| Formula | Symmetry | System | Functional | Remark | Result |
|---|---|---|---|---|---|
| NaMg₂GaO₄ | I4̄2m, no. 121 | (Na_Mg + Mg_Na) defect complex, charge: 0 | ML-r2SCAN meta-GGA | - | total energy change on exchanging the positions of two nearby atoms 1.1 eV |
| La₂CoInO₆ | P2₁/c, no. 14 | - | ML-r2SCAN+U | without LO-TO splitting | highest phonon wavenumber at q = 0 (without LO–TO splitting) 663 1/cm |
| two-layer SnTe | - | - | ML-r2SCAN+rVV10 | this method failed a lab check | interfacial work of separation 0.39 J/m2 |
| Al₀.₂₅Ga₀.₇₅As₀.₈₇₅Sb₀.₁₂₅/AlP₀.₄₃₇₅As₀.₅₆₂₅, coherently strained to (001)-oriented In₀.₃₇₅Ga₀.₆₂₅As | - | - | ML-HSE06+SOC | this method failed a lab check | ΔE_v (Al₀.₂₅Ga₀.₇₅As₀.₈₇₅Sb₀.₁₂₅ relative to AlAs₀.₅₆₂₅P₀.₄₃₇₅) 0.6 eV |
| trirhenium nonabromide | Cmcm, no. 63 | - | ML-r2SCAN+rVV10 | - | CBM effective mass 6 mₑ |
| full-Heusler Co₂MnAl (111) with a rhombohedral Ba₃Nb₂O₈ (011̄2) overlayer | - | - | ML-r2SCAN+rVV10 | this method failed a lab check | separation work 1.5 J/m2 |
| Hg₂Be₂MgTe₅(0 0 1) surface | I4̄m2, no. 119 | - | ML-r2SCAN meta-GGA | - | surface formation energy 0.3 J/m2 |
| stack with a mixed oxide of gallium (50%) and rubidium (50%) between amorphous SiO₂ and amorphous HfO₂ | - | - | ML-r2SCAN meta-GGA | a learned potential made the glass; this method failed a lab check; the HfO2 is largely crystalline | threshold voltage shift -1.01 V |
| Ba₂Rh₃Ga₅ | Ibam, no. 72 | - | ML-r2SCAN meta-GGA | - | predicted bandgap 0.0 eV |
| MnIr₂(NH₃)₁₀Cl₁₀ | C2/m, no. 12 | - | ML-r2SCAN+rVV10 | - | valence-band hole effective mass 13 mₑ |
| glassy Y₁₇.₂Ge₁₃Sr₁₁.₇O₄₇.₇N₁₀.₅ | - | - | an ML model of a learned potential | - | ρ_mass 4.6 g/cm^3 |
| glassy Si₂₂Al₁₉.₅O₂₉.₃N₂₉.₃ | - | - | ML-r2SCAN+rVV10 | a learned potential made the glass | energy of formation ΔE_f -2.1 eV atom⁻¹ |